Machine-learning estimates for materials that may not exist (not calculations).

At the ML-r2SCAN+rVV10 with HSE06 band edges level, tetragonal Ti4O5(101) deposited on tetragonal Ba2ZnN2(110) (remark: this method failed a lab check) shows an electron barrier height of -0.1 eV.
At the ML-HSE06 level, Sn5Sb6 (space group P21) shows a predicted band-gap energy of 0.2 eV.
At the ML-r2SCAN level, AcAl3(BO3)4 (space group C2, monoclinic) shows an effective hole mass of 6 m₀.
According to ML-r2SCAN+D4, Ca6ZnAgS3Br9 (space group P42/m) has a bulk modulus B of 36 GPa.
At the ML-r2SCAN level, the Pt–Si antisite pair in Mn2PtSi3 (space group P6/mmm, hexagonal) (charge: 0) shows a ΔE for site exchange of a nearby atom pair of 1.2 eV.
According to ML-r2SCAN+rVV10, ZnAl2SiN4 (space group I-42m, tetragonal) has a Tr(κL)/3 of the isotopically pure material at 300 K (BTE, r2SCAN functional) of 81 W m⁻¹ K⁻¹.
According to ML-r2SCAN+rVV10, a-Ge41Te31Se28 (at.%) (remark: a learned potential made the glass) has a mass density ρm of 5.0 g/cm3.
At the ML-r2SCAN+rVV10 level, DyHS (space group P4/nmm) shows an effective hole mass of 0.4 m₀.